These calculated values have been blurred a little, so none is exact

Compound  Space group  System  Theory  Remark  Result
HZO  No. 7  Y substituting for Hf adjacent to Sr substituting for Hf, ordered alloy  approximate DFT-HSE06  -  E_bind (E_F = E_v + E_g/2, energy released on pairing) -0.34 eV
θ-alumina  No. 12  O vacancy adjacent to F substituting for O  approximate DFT-HSE06  at or just beyond a band edge in HSE06  (1-/2-) CTL above the VBM 6.82 eV
wurtzite GaN  P63mc  Mg on Ga's site next to interstitial Ga  approximate DFT-HSE06  Mg_Ga–Ga_i(+2) has rearranged away from the named sites  E_bind (Mg_Ga′ + Ga_i••• -> (Mg_Ga–Ga_i)••, energy released on pairing) 3.71 eV
diamond-cubic germanium  No. 227  substitutional N impurity  approximate DFT-HSE06  -  (0/1-) CTL below the CBM 0.33 eV
β-Ga2O3  C2/m  Zn on Ga's site  approximate DFT-HSE06  -  (1+/0) CTL above the VBM 1.01 eV
4H-SiC  P63mc  As on Si's site next to Ti on Si's site  approximate DFT-HSE06  -  E_bind (As_Si• + Ti_Si′ -> (As_Si–Ti_Si)×, energy released on pairing) 0.16 eV
low quartz (silica)  -  interstitial F adjacent to Ge substituting for Si  approximate DFT-HSE06  Ge_Si–F_i can rearrange into a lower defect; F_i can rearrange into a lower defect  E_bind (Ge_Si× + F_i× -> (Ge_Si–F_i)×, energy released on pairing) 0.11 eV
zincblende aluminum arsenide  -  As vacancy adjacent to Te substituting for As  approximate DFT-HSE06  Te_As–v_As can rearrange into a lower defect  E_bind (Te_As• + V_As′ -> (Te_As–V_As)×, energy released on pairing) 0.64 eV
carbon  No. 227  substitutional Si impurity adjacent to a substitutional Mg impurity  approximate DFT-HSE06  -  E_bind (Mg_C• + Si_C× -> (Mg_C–Si_C)•, energy released on pairing) 1.39 eV
wurtzite zinc oxide  No. 186  N substituting for O adjacent to Ag substituting for Zn  approximate DFT-HSE06  -  E_bind (Ag_Zn× + N_O× -> (Ag_Zn–N_O)×, energy released on pairing) 0.87 eV
bixbyite indium oxide  -  In vacancy adjacent to Si substituting for In  approximate DFT-HSE06  the host may rearrange around Si_In–v_In(+2); the host may rearrange around Si_In–v_In(+1)  (2+/1+) CTL above the VBM 0.6 eV
wurtzite aluminum nitride  No. 186  Mg substituting for Al adjacent to Li substituting for Al  approximate DFT-HSE06  -  E_bind (Li_Al• + Mg_Al× -> (Li_Al–Mg_Al)•, energy released on pairing) 0.47 eV
ZrSiO4  I41/amd  P on Si's site next to a vacancy of Zr  approximate DFT-HSE06  the host may rearrange around P_Si–v_Zr(+2); a lower state of P_Si–v_Zr(+2) may be missing; the host may rearrange around P_Si–v_Zr(+1); P_Si–v_Zr can rearrange into a lower defect  (2+/1+) CTL above the VBM 1.01 eV
monoclinic hafnium oxide  -  S substituting for O adjacent to Nb substituting for Hf  approximate DFT-HSE06  Nb_Hf–S_O(+7) may not be converged; S_O(+8) may not be converged; a level of Nb_Hf–S_O may be missing  E_bind (Fermi level at the host's own trapped hole's level, energy released on pairing) -2.37 eV
bixbyite yttrium oxide  -  N substituting for O adjacent to Ge substituting for Y  approximate DFT-HSE06  some electrons of Ge_Y–N_O(-3) may be the host's own; some electrons of Ge_Y(-2) may be the host's own  E_bind (Ge_Y′′ + N_O′ -> (Ge_Y–N_O)′′′, energy released on pairing) 0.07 eV
diamond cubic silicon  -  substitutional Sb impurity adjacent to a substitutional S impurity  approximate DFT-HSE06  -  (1+/0) CTL above the VBM 0.94 eV
monoclinic zirconia  -  Nb substituting for Zr adjacent to N substituting for O  approximate DFT-HSE06  -  (1-/2-) CTL above the VBM 4.6 eV
hexagonal boron nitride  -  Si substituting for B adjacent to antisite B on the N sublattice  approximate DFT-HSE06  -  (1+/0) CTL above the VBM 2.6 eV
anatase titanium dioxide  No. 141  interstitial H adjacent to Y substituting for Ti  approximate DFT-HSE06  -  (1+/0) CTL below the CBM 2.57 eV
magnesium oxide  No. 225  migration of the Cr interstitial, rock-salt, triply positive, unpaired electrons: 3  approximate DFT-r2SCAN  1 of the search's elastic bands or relaxations gave no result, which could hide a lower path; In r2SCAN a form with the displaced host atom further from the guest, or the host further rearranged, lies up to 0.8 eV below the lowest compact form  three-dimensional migration energy 1.43 eV
zinc selenide  No. 216  migration of the F interstitial, zinc-blende, singly negative  approximate DFT-r2SCAN  -  three-dimensional migration energy 1.64 eV